Estimates for ideal, clean interfaces

film of Zn(0001) [P63/mmc] on ZrTe(10-11) [P-6m2] by ML-predicted r²SCAN+rVV10 → work of separation 1.81 J/m2
film of Cu(100) [Fm-3m] on TlI(111) [Cmcm] by ML-predicted r²SCAN+rVV10 (remark: this method failed a lab check: work of separation) → work of separation 0.86 J/m2
Ru(0001) coating on TiO2-terminated cubic perovskite-type BaTiO3(001) by ML-predicted r²SCAN+rVV10 (remark: this method failed a lab check: a work of adhesion's change between two substrates) → work of separation 2.25 J/m2
film of NdS2(100) [P21/c] on Ca3WO6(001) [P21/c] by ML-predicted r²SCAN+rVV10 → work of separation 1.42 J/m2
P21/c Co2Al9(101) on P63/mmc Lu(10-11) by ML-predicted r²SCAN+rVV10 → work of separation 3.43 J/m2
film of TaB(111) [Cmcm] on ZnS(110) [F-43m] by ML-predicted r²SCAN+rVV10 (remark: this method failed a lab check: work of separation) → work of separation 1.69 J/m2
TiN(001) coating on B-terminated aluminium diboride-type HfB2(0001) by ML-predicted r²SCAN+rVV10 (remark: this method has passed no lab check, and failed one on pairs that react) → work of separation 2.48 J/m2
film of VN(100) [Fm-3m] on Na4OI2(001) [I4/mmm] by ML-predicted r²SCAN+rVV10 (remark: this method failed a lab check: work of separation) → work of separation 0.26 J/m2
film of YH2(111) [Fm-3m] on Cr2AlC(0001) [P63/mmc] by ML-predicted r²SCAN+rVV10 → work of separation 2.61 J/m2
Im-3m Ir3Ge7(100) on P4/nmm LaOCl(001) by ML-predicted r²SCAN+rVV10 (remark: this method failed a lab check: work of separation) → work of separation 0.45 J/m2
film of FeNi3(111) [Pm-3m] on PdCu3(100) [Pm-3m] by ML-predicted r²SCAN+rVV10 → work of separation 3.74 J/m2
film of Ca2SnO4(010) [Pbam] on KLaS2(10-14) [R-3m] by ML-predicted r²SCAN+rVV10 → work of separation 0.79 J/m2
Tl(0001) coating on Si-terminated X1 oxyorthosilicate-type La2SiO5(010) by ML-predicted r²SCAN+rVV10 (remark: this method failed a lab check: a work of adhesion's change between two substrates) → work of separation 0.45 J/m2
film of Au(111) [Fm-3m] on YB12(100) [Fm-3m] by ML-predicted r²SCAN+rVV10 → work of separation 2.04 J/m2
film of In4Se3(010) [Pnnm] on InP(100) [F-43m] by ML-predicted r²SCAN+rVV10 → work of separation 0.43 J/m2
film of TiGe2(111) [Fddd] on TbZn(110) [Pm-3m] by ML-predicted r²SCAN+rVV10 → work of separation 2.24 J/m2
film of Fe(110) [Im-3m] on NaBr(100) [Fm-3m] by ML-predicted r²SCAN+rVV10 (remark: this method failed a lab check: work of separation) → work of separation 0.37 J/m2
film of TiSi2(001) [Cmcm] on Pd(100) [Fm-3m] by ML-predicted r²SCAN+rVV10 → work of separation 4.69 J/m2
film of Fe(100) [Im-3m] on KZnF3(100) [Pm-3m] by ML-predicted r²SCAN+rVV10 (remark: this method failed a lab check: work of separation) → work of separation 1.69 J/m2
film of AuZn(110) [Pm-3m] on AlInP2(100) [P-4m2] [zincblende (110)] by ML-predicted r²SCAN+rVV10 (remark: this method failed a lab check: work of separation) → work of separation 1.59 J/m2
Ca(111) on HfN(110) (rock salt structure) by ML-predicted r²SCAN+rVV10 (remark: this method has passed no lab check, and failed one on pairs that react) → work of separation 2.66 J/m2
P63/m Si3N4(10-10) on Fd-3m C(111) by ML-predicted r²SCAN+rVV10 → work of separation 3.18 J/m2
Fm-3m AgCl(110) on Cmcm DyCl3(010) by ML-predicted r²SCAN+rVV10 → work of separation 0.38 J/m2
film of Cu2GeTe3(101) [Imm2] on Ti5Si3(0001) [P63/mcm] by ML-predicted r²SCAN+rVV10 → work of separation 3.07 J/m2
film of CuAl2(110) [I4/mcm] on Hf3Si2(100) [P4/mbm] by ML-predicted r²SCAN+rVV10 → work of separation 3.38 J/m2
film of Co2FeAl(100) [Fm-3m] on Ti8C5(01-12) [R-3m] by ML-predicted r²SCAN+rVV10 → work of separation 4 J/m2
film of NiMnSb(110) [F-43m] on ThO2(110) [Fm-3m] by ML-predicted r²SCAN+rVV10 (remark: this method failed a lab check: work of separation) → work of separation 1.73 J/m2
film of Li3Sb(110) [Fm-3m] on La4O4Se3(110) [Amm2] by ML-predicted r²SCAN+rVV10 → work of separation 1.56 J/m2
film of ScAl3(100) [Pm-3m] on Rh2S3(010) [Pbcn] by ML-predicted r²SCAN+rVV10 (remark: this method failed a lab check: work of separation) → work of separation 2.63 J/m2
I4/mmm Y2BiO2(001) on P21/c La2Si2O7(011) by ML-predicted r²SCAN+rVV10 (remark: this method failed a lab check: work of separation) → work of separation 1.39 J/m2
film of FeP2(101) [Pnnm] on SrWO4(001) [I41/a] by ML-predicted r²SCAN+rVV10 → work of separation 0.68 J/m2
film of MgB2(10-11) [P6/mmm] on TiS2(0001) [P-3m1] by ML-predicted r²SCAN+rVV10 (remark: this method failed a lab check: work of separation) → work of separation 1.32 J/m2